According to ML-HSE06, Ba₁₂MnMo₃O₂₈ in P1 has an estimated band gap of 1.9 eV. At the ML-HSE06 level, RbLiAl6Te4As4 in R3m shows an estimated band gap of 1.7 eV. According to ML-HSE06, Co₂PtTi in P4/mmm has an estimated band gap of 0.0 eV. According to ML-HSE06, BaSr2O3 in Fddd has an estimated band gap of 4.2 eV. At the ML-GW (G0W0@HSE06) level, CuKSe₃Ti in P2₁/m shows an estimated band gap of 0.9 eV. According to ML-HSE06, Cs2Fr2CdAs2 in R-3m has an estimated band gap of 1.0 eV. According to ML-HSE06, AlPtSn₂Sr in I4mm has an estimated band gap of 0.0 eV. According to ML-DD-RSH-CAM with spin-orbit coupling, Be₂CuGaS₄ in Pmn2₁ has an estimated band gap of 4.1 eV. At the ML-DD-r2SCANH with spin-orbit coupling level, AsKPaSb in P1 shows an estimated band gap of 1.1 eV. According to ML-HSE06, CaF₇Nb in P2₁/m has an estimated band gap of 6.7 eV. According to ML-HSE06, Fr₂PdSe₂ in Immm has an estimated band gap of 1.7 eV. According to ML-HSE06, Ca₂MnO₆Sn in P2₁/c has an estimated band gap of 3.1 eV. At the ML-HSE06 level, AlMoTc₂ in Fm-3m shows an estimated band gap of 0.0 eV. According to ML-HSE06, B₁₀Ca₂O₁₇ in P-1 has an estimated band gap of 7.6 eV. According to ML-HSE06, monoclinic F₆Li₃V has an estimated band gap of 3.7 eV. According to ML-HSE06, Ba₃BeS₃Te₂ in P6₃/mcm has an estimated band gap of 0.0 eV.